# Surrogate-model predictions for possibly hypothetical materials

Ge1 S1 Se1 [C2/c] by ML-r2SCAN -> electronic dielectric permittivity ε_el (r2SCAN meta-GGA) 5.49
amorphous Zr61Ti20La19 oxide by ML-r2SCAN+rVV10 (remark: a learned potential made the glass) -> dens. 5.40 g/cc
Mg(0001) on NaTaO3(001) (orthorhombic perovskite structure) by ML-r2SCAN+rVV10 with HSE06 band edges -> barrier height Φ_Bn -0.16 eV
ScAsO4 (scandium arsenate) [C2/m], (100) slab by ML-RPBE -> energy of chlorine adsorption with the revised Perdew–Burke–Ernzerhof (RPBE) functional 1.42 eV
non-crystalline As8Sb21Te35S36 by ML-r2SCAN with HSE06's shift (remark: a learned potential made the glass; this method failed a lab check) -> predicted Tauc gap energy E_T 0.88 eV
amorphous Si13Ge17Te44Se26 by ML-HSE06 (remark: a learned potential made the glass) -> predicted electronic band gap ignoring tail states 1.64 eV
Cl1 Li4 N1 [R-3m] by ML-HSE06 with spin-orbit coupling -> predicted bandgap energy 2.86 eV
B2 Se7 Tl2 [C2/c], (100) slab by ML-r2SCAN -> γ_surf 0.11 J m-2
Ta(110) on Hf-ended SrHfO3(101) (orthorhombic perovskite structure) by ML-r2SCAN+rVV10 (remark: this method failed a lab check) -> work of separation W_sep 1.98 J m-2
Bi6 Br8 Cu2 Mo1 O8 [I4/mmm] by ML-HSE06+D3 -> predicted bandgap energy 0.96 eV
crystalline Zr3Ti on amorphous HfO2 with 2 O/nm² between them by ML-r2SCAN (remark: a learned potential made the glass) -> work of adhesion W_ad for rigid separation 3.90 J m-2
KMgIrH6 [P3m1] by ML-HSE06 -> predicted bandgap energy 4.84 eV
Au2 C12 Ca9 Co14 La7 N2 [P-42m], (112) slab by ML-r2SCAN -> γ_surf 1.26 J m-2
HgMg3Se4 [P-43m], Mg migration by the interstitial mechanism, charge: 2, path: the easiest by ML-r2SCAN on a learned potential's paths -> migration energy ΔE_m 0.91 eV
Ba1 Ge1 Sr1 [Pnma], V_Ba[0] center, Ba-rich by ML-r2SCAN -> energy of formation 2.33 eV
Ba1 Mn1 S2 [Pnma], (201) slab by ML-r2SCAN -> γ_surf 0.57 J m-2